Estimated by a model fitted to DFT

Formula & Method & Remark & Work of interfacial separation [J/m²] \\
\hline
Pm-3m ScPt3(111)/R-3 NaBiO3(0001) junction & estimated r²SCAN+rVV10 & this method failed a lab check: work of separation & 3.54 \\
Im-3m Mo(110) on P-3m1 Tm2O2S(0001) & estimated r²SCAN+rVV10 & this method failed a lab check: work of separation & 2.21 \\
I4/mcm Co2B(101)/Pnma MoGe2(001) junction & estimated r²SCAN+rVV10 & - & 3.71 \\
Fm-3m LaMg3(100)/Fm-3m CaF2(110) junction & estimated r²SCAN+rVV10 & this method failed a lab check: work of separation & 0.83 \\
P6/mmm LaCu2(0001) on P63/mmc Dy(10-11) & estimated r²SCAN+rVV10 & - & 2.63 \\
P-4m2 AlInAs2(100) [zincblende (110)]/Fd-3m Mg2GeO4(110) junction & estimated r²SCAN+rVV10 & - & 2.29 \\
I4/mmm TiAl3(101) on P42/mnm ZnF2(101) & estimated r²SCAN+rVV10 & this method failed a lab check: work of separation & 1.92 \\
Fm-3m Cu(100)/Pm-3m MgPd(100) junction & estimated r²SCAN+rVV10 & - & 3.06 \\